Machine-learning estimates, not calculations

4H-SiC (P63mc), As on Si's site next to Mg on C's site
functional: estimated HSE06
remark: shallow levels aren't counted
transition level above valence band (+1/0): 1.03 eV

monoclinic HfO2 (P21/c, monoclinic), defect pair of substitutional B on the Hf site and substitutional La on the Hf site (BHf–LaHf)
functional: ML-HSE06
binding energy (positive if they attract) (between neutral defects): 1.98 eV

corundum Al2O3, As interstitial migration, q=+1
functional: ML-predicted HSE06
migration barrier: 2.14 eV

diamond-cubic C, Zr interstitial migration, q=+2
functional: ML-predicted r²SCAN
migration barrier: 2.91 eV

ZrSiO4 (I41/amd, tetragonal), defect pair of substitutional W on the Si site and an interstitial vanadium atom
functional: ML-predicted HSE06
remark: shallow levels aren't counted
transition level above valence band (0/-1): 5.29 eV

GaSb, defect pair of substitutional Mg on the Ga site and an interstitial Cl atom (Mg_Ga–Cl_i)
functional: ML-estimated HSE06
remark: shallow levels aren't counted
transition level above valence band (0/-2): 0.62 eV

GaN, defect pair of an interstitial Cr atom and an interstitial F atom (Cr_i–F_i)
functional: estimated HSE06
binding energy (positive if they attract) (Cr_i(+2) + F_i(0) → Cr_i–F_i(+2)): 1.62 eV

β-Ga2O3, defect pair of substitutional K on the Ga site and substitutional Mo on the Ga site (KGa–MoGa)
functional: estimated HSE06
binding energy (positive if they attract) (K_Ga(-2) + Mo_Ga(+2) → K_Ga–Mo_Ga(0)): 1.65 eV

Si, defect pair of a substitutional Bi dopant and an interstitial Co atom (Bi_Si–Co_i)
functional: surrogate HSE06
binding energy (positive if they attract) (Bi_Si(0) + Co_i(0) → Bi_Si–Co_i(0)): 0.24 eV

HfZrO4 (Pc, monoclinic), defect pair of substitutional Al on the Hf site and substitutional As on the O site (AlHf–AsO), chemically ordered alloy
functional: estimated HSE06
binding energy (positive if they attract) (Fermi level at the host's own trapped hole's level): 2.67 eV

quartz (SiO2) (P3221, trigonal), defect pair of substitutional Ag on the Si site and an interstitial F atom (Ag_Si–F_i)
functional: estimated HSE06
binding energy (positive if they attract) (between neutral defects): 1.71 eV